Estimates only: a machine-learned model predicted what each named method would give, and no value below is a calculation or measurement. Some random noise has been added.

Next is a boron interstitial defect neighboring tantalum on a lattice site (Bᵢ–Ta_Si) in diamond cubic Si, where estimated HSE06 puts the E_bind (energy released on pairing) for neutral defects at 1.9 eV.
Going by estimated HSE06, the E_bind (neutral defects, energy cost of separating the pair) for silicon-site gold next to a palladium interstitial (Au_Si–Pd_i) in zinc-blende SiGe (an ordered alloy) should be 1.72 eV.
Question: For a cluster of four As substituted next to a vacancy in Ge (germanium) after capturing the Na interstitial, what is the interstitial binding energy (relative to the existing neutral cluster and a distant neutral interstitial, positive if bound) in estimated HSE06? Answer: 1.6 eV.
The estimated HSE06 number for the binding energy of the complex (energy cost of separating the pair) for neutral defects of Ti on Ge's site next to interstitial F in diamond-cubic Ge (Fd-3m) is 1.9 eV.
Result for interstitial Fe next to interstitial Nb in zinc-blende SiGe (F-43m, an ordered alloy), estimated HSE06 level, pair binding energy for neutral defects (positive means attraction): 1.5 eV.
With exchange and correlation described by estimated HSE06, the association energy for neutral defects (positive = bound) for a Be_Ge-Au_Ge pair in diamond-cubic germanium is 0.45 eV.
Going by estimated HSE06, the binding energy (energy cost of separating the pair) for neutral pair from neutral constituents for the Ta–Sb complex (Ta_Ge–Sb_Ge) in zinc-blende SiGe (ordered alloy) should be about 0.34 eV.
The predicted binding energy of the complex for neutral defects (positive if bound) for the Ni-Pt pair (Ni_Si–Pt_i) in elemental silicon, using estimated HSE06, is 1.9 eV.
Next is a single Cu interstitial bound to a complex of one vacancy and one Be on adjoining lattice sites in diamond cubic silicon (Fd-3m, No. 227) (remark: all defects neutral), where estimated HSE06 puts the binding energy of the added interstitial at about 3.6 eV.
Evaluating the binding energy of the added interstitial for the F_i defect attached to a dopant-vacancy complex of composition Sn3V in diamond-cubic Ge (remark: all defects neutral) with estimated HSE06 gives about 1.7 eV.
